Output of a DFT surrogate (not calculations):

[ML-r²SCAN] Tl in Al at 900 K: grain boundary segregation free energy = -0.73 eV
[ML-r²SCAN] S in Cu at 750 K: grain boundary segregation free energy = -0.95 eV